These calculated values have been blurred a little, so none is exact

Task: estimate the approximate HSE06 result for the Al_Zr substitutional defect in the first coordination shell of substitutional Al on the Zr site in monoclinic ZrO2.
Answer: binding energy for all-neutral constituents 2.06 eV

Q: What does approximate HSE06 give for an O atom at an interstitial site beside a Be atom occupying a Si site in 4H-SiC (remark: Be_Si–O_i can rearrange into a lower defect)?
A: The -1/-2 ionization level above the VBM is 1.48 eV.